Surrogate-model predictions

NiSi (111)/PbSe (100) junction
functional: ML-predicted r²SCAN+rVV10
remark: this method failed a lab check: work of separation
work of separation per unit area: 1.5 J/m²

PrCd (100)/Lu2WO6 (100) junction
functional: ML-predicted r²SCAN+rVV10
remark: this method failed a lab check: work of separation
work of separation per unit area: 2.1 J/m²

Pnma BaCO3(100) on P63mc PbI2(0001)
functional: ML-predicted r²SCAN+rVV10
work of separation per unit area: 0.2 J/m²

YPt2 (110)/CoGa (110) junction
functional: ML-predicted r²SCAN+rVV10
work of separation per unit area: 3.1 J/m²

TiB2 (0001)/HfS2 (0001) junction
functional: ML-predicted r²SCAN+rVV10
remark: this method failed a lab check: work of separation
work of separation per unit area: 2.6 J/m²

Im-3m W(110) on P63/mmc Cr2AlC(0001)
functional: ML-predicted r²SCAN+rVV10
work of separation per unit area: 5.8 J/m²

TiAl (110)/CdCl2 (0001) junction
functional: ML-predicted r²SCAN+rVV10
remark: this method failed a lab check: work of separation
work of separation per unit area: 0.3 J/m²

SrHg (110)/Nb3B2 (110) junction
functional: ML-predicted r²SCAN+rVV10
work of separation per unit area: 2.3 J/m²

OsP2 (001)/MgNb2O6 (100) junction
functional: ML-predicted r²SCAN+rVV10
work of separation per unit area: 1 J/m²

ScF3 (100)/rhombohedral CuAlO2 (01-12) junction
functional: ML-predicted r²SCAN+rVV10
work of separation per unit area: 1.1 J/m²

AlInP2 (100) [zincblende (110)]/Ag2O (110) junction
functional: ML-predicted r²SCAN+rVV10
work of separation per unit area: 2 J/m²

Ba3SnO (111)/Er2O2Se (0001) junction
functional: ML-predicted r²SCAN+rVV10
remark: this method failed a lab check: work of separation
work of separation per unit area: 1.3 J/m²

CoSi2 (110)/FeAs2 (010) junction
functional: ML-predicted r²SCAN+rVV10
remark: this method failed a lab check: work of separation
work of separation per unit area: 2.4 J/m²

HfH2 (112)/Ta2Se3 (10-1) junction
functional: ML-predicted r²SCAN+rVV10
work of separation per unit area: 1.3 J/m²

PtGe2 (101)/AgLaOS (001) junction
functional: ML-predicted r²SCAN+rVV10
remark: this method failed a lab check: work of separation
work of separation per unit area: 1.5 J/m²

MgSb2O6 (100)/Te2SO7 (010) junction
functional: ML-predicted r²SCAN+rVV10
work of separation per unit area: 0.3 J/m²

FeAs2 (101)/BaZnO2 (01-12) junction
functional: ML-predicted r²SCAN+rVV10
work of separation per unit area: 1.3 J/m²

Co (0001)/Li2SiO3 (100) stack
functional: ML-predicted r²SCAN+rVV10
remark: this method failed a lab check: a work of adhesion's change between two substrates
interface separation energy: 0.6 J/m²

P6/mmm AlB2(10-12) on P-3m1 Ta2C(01-11)
functional: ML-predicted r²SCAN+rVV10
work of separation per unit area: 3.3 J/m²

P63/mcm Zr5Al3C(10-10) on Ibam SiS2(010)
functional: ML-predicted r²SCAN+rVV10
remark: this method failed a lab check: work of separation
work of separation per unit area: 1.6 J/m²

Cu (100)/Ti2InN (10-10) junction
functional: ML-predicted r²SCAN+rVV10
work of separation per unit area: 1.9 J/m²

P42/mnm MoO2(100) on P63/mmc PdTe(0001)
functional: ML-predicted r²SCAN+rVV10
work of separation per unit area: 1 J/m²

ScPtSb (110)/CaF2 (110) junction
functional: ML-predicted r²SCAN+rVV10
work of separation per unit area: 0.8 J/m²

Pm-3m LaPb3(110) on Im-3m Cr(110)
functional: ML-predicted r²SCAN+rVV10
work of separation per unit area: 2.1 J/m²

Ta2Se (001)/Y2Ge2O7 (001) junction
functional: ML-predicted r²SCAN+rVV10
remark: this method failed a lab check: work of separation
work of separation per unit area: 0.4 J/m²

P63/mcm Sc5Ge3(10-10) on P-3m1 La2O2S(01-11)
functional: ML-predicted r²SCAN+rVV10
remark: this method failed a lab check: work of separation
work of separation per unit area: 1.5 J/m²

Fd-3m LaNi2(111) on P42/mnm GeO2(101)
functional: ML-predicted r²SCAN+rVV10
remark: this method failed a lab check: work of separation
work of separation per unit area: 2.7 J/m²

RuAl (110)/NdSe (100) junction
functional: ML-predicted r²SCAN+rVV10
work of separation per unit area: 2.4 J/m²

Ag (111)/Ni3N (0001) junction
functional: ML-predicted r²SCAN+rVV10
work of separation per unit area: 3 J/m²

CdTe (100)/monoclinic ZrO2 (11-1) junction
functional: ML-predicted r²SCAN+rVV10
work of separation per unit area: 0.4 J/m²

Ti6O (10-10)/Ti2GaN (0001) junction
functional: ML-predicted r²SCAN+rVV10
work of separation per unit area: 4 J/m²

P4/nmm TaMoN(001) on I-42d CdGeAs2(101)
functional: ML-predicted r²SCAN+rVV10
remark: this method failed a lab check: work of separation
work of separation per unit area: 0.6 J/m²